Neural-network predictions for known or invented materials:

According to ML-r2SCAN, orthorhombic La3In4Au4 [Immm] has an absorptive part ε2 of the complex permittivity for 633 nm light of 18.6.

At the ML-r2SCAN level, tetragonal ordered Ti0.5Zr0.5C [P4/mmm] shows an absorptive part ε2 of the complex permittivity for 633 nm light of 15.9.

According to ML-r2SCAN, monoclinic Sc3Ga22Ge3O11 [C2/m] has an absorptive part ε2 of the complex permittivity for 633 nm light of 17.0.

According to ML-r2SCAN, LiMgPt [F-43m] has an absorptive part ε2 of the complex permittivity for 633 nm light of 14.3.

According to ML-r2SCAN, tetragonal TiPd9In2 [P4/mmm] has an absorptive part ε2 of the complex permittivity for 633 nm light of 37.5.

At the ML-r2SCAN level, monoclinic YZn4AgAu12 [Cm] shows an absorptive part ε2 of the complex permittivity for 633 nm light of 14.5.

According to ML-r2SCAN, SrNi2Mg9 [P6/mmm] has an absorptive part ε2 of the complex permittivity for 633 nm light of 19.6.

According to ML-r2SCAN, Zn12Ni5Pd15 [P-421m] has an absorptive part ε2 of the complex permittivity for 633 nm light of 17.8.

At the ML-r2SCAN+rVV10 level, orthorhombic BiSb [Imm2] shows an absorptive part ε2 of the complex permittivity for 633 nm light of 43.8.

At the ML-r2SCAN level, ZrCo2Ni4 [I4/mmm] shows an absorptive part ε2 of the complex permittivity for 633 nm light of 27.1.

According to ML-r2SCAN, La2WCoSi2C [Cm] has an absorptive part ε2 of the complex permittivity for 633 nm light of 17.9.

At the ML-r2SCAN level, orthorhombic Sr6Mg5Ag [Cmmm] shows an absorptive part ε2 of the complex permittivity for 633 nm light of 10.8.